Surrogate-model predictions

- Ta-ended tungsten carbide-structured TaN(0001) with a Zr(0001) overlayer: ML-r2SCAN+rVV10 (remark: this method has passed no lab check, and failed one on pairs that react) W_sep 4.63 J/m²
- film of ZrN(100) [Fm3̄m] on Er(101̄1) [P6₃/mmc]: ML-r2SCAN+rVV10 W_sep 2.39 J/m²
- Fm-3m TaN(100) on Fm-3m Rb2TeCl6(100): ML-r2SCAN+rVV10 (remark: this method failed a lab check: work of separation) W_sep 0.51 J/m²
- film of Nb₄AlC₃(0001) [P6₃/mmc] on Ag₂BaSnS₄(010) [I222]: ML-r2SCAN+rVV10 (remark: this method failed a lab check: work of separation) W_sep 2.62 J/m²
- film of Ag(111) [Fm3̄m] on Na₂O(111) [Fm3̄m]: ML-r2SCAN+rVV10 (remark: this method failed a lab check: work of separation) W_sep 0.53 J/m²
- film of TiIr₃(111) [Pm3̄m] on ScAs(100) [Fm3̄m]: ML-r2SCAN+rVV10 W_sep 2.79 J/m²
- film of HgCdO₂(111̄) [C2/m] on ScNbO₄(010) [P2/c]: ML-r2SCAN+rVV10 W_sep 1.2 J/m²
- film of MgAu(110) [Pm3̄m] on Ca₄Sb₂O(001) [I4/mmm]: ML-r2SCAN+rVV10 (remark: this method failed a lab check: work of separation) W_sep 1.09 J/m²
- P-62m TaN(10-11) on I41/amd ScVO4(100): ML-r2SCAN+rVV10 (remark: this method failed a lab check: work of separation) W_sep 1.75 J/m²
- R-3m Sb2Te2Se(0001) on R-3m B(10-11): ML-r2SCAN+rVV10 W_sep 1.7 J/m²
- film of YB₆(111) [Pm3̄m] on Ag(111) [Fm3̄m]: ML-r2SCAN+rVV10 W_sep 1.65 J/m²
- film of SrRuO₃(010) [Pnma] on ScAs(100) [Fm3̄m]: ML-r2SCAN+rVV10 W_sep 2.84 J/m²